At the ML-r2SCAN level, CoAs₂ (cobalt diarsenide) in #14 shows a mean κ_lat at 300 K with no phonon–isotope scattering (r2SCAN phonon BTE) of 27.9 W/mK.
At the ML-r2SCAN level, amorphous Bi55Pb27Ge12Zn6 oxide (remark: a learned potential made the glass) shows a total dielectric constant (electronic + ionic) of 21.2.